# Estimates from a network trained on simulations for real and hypothetical materials

With ML-r2SCAN, we obtain for Pd in Al at 750 K a Gibbs free energy of grain boundary segregation of -0.37 eV. With ML-r²SCAN+rVV10, we obtain for AgAlTe2 (Pm) (remark: without LO-TO splitting) a maximum zone-center phonon frequency (no LO-TO splitting) of 357 cm⁻¹. With ML-r2SCAN, we obtain for the (30-32) surface of La3Hf6Al2Ga5Sn2 (P-62m) a surface energy σ of 1.44 J m-2. With ML-r2SCAN, we obtain for Nb3Pd on amorphous Al2O3 with 4.5 O/nm² between them (remark: a learned potential made the glass) a work per unit area to separate the interface without relaxation of 2.41 J m-2. With ML-r2SCAN, we obtain for orthorhombic MgTcGe₂ (Immm) a shear modulus μ of 68 GPa. Calculations on the (01-2) surface plane of caoxite (CaC₂O₄·3H₂O) with ML-r2SCAN yield a surface energy σ of 0.32 J m-2. With ML-r2SCAN, we obtain for rhombohedral LiAl₂O₃F (R-3m) (remark: without LO-TO splitting) a maximum zone-center phonon frequency (no LO-TO splitting) of 821 cm⁻¹. With ML-r2SCAN, we obtain for tetragonal Na₂Zr₁₆MoO₃₅ (I-42m) a bulk modulus K of 189 GPa. With ML-r²SCAN+rVV10, we obtain for Y₀.₂₃C₀.₅₁H₀.₂₆ glass (1.849 g/cm3) (remark: a learned potential made the glass) a Young's modulus of 95 GPa. Calculations on triclinic C₁₈H₁₈N₂O₈ (P-1) with ML-r²SCAN+U yield a bulk modulus K of 14.3 GPa. Calculations on amorphous Sc42N27Ni23H8 at 2.965 g/cm³ with ML-r²SCAN+rVV10 (remark: a learned potential made the glass) yield a Young's modulus of 200 GPa. With an ML model of a dielectric-dependent hybrid+SOC, we obtain for the β-Ga₂O₃–β-Al₀.₇₅In₀.₅Ga₀.₇₅O₃ heterointerface, pseudomorphic on β-Al₁.₂₅Ga₀.₇₅O₃(001) (remark: this method failed a lab check) a valence band offset ΔEv (positive if lower in β-Al₀.₇₅In₀.₅Ga₀.₇₅O₃) of -0.22 eV.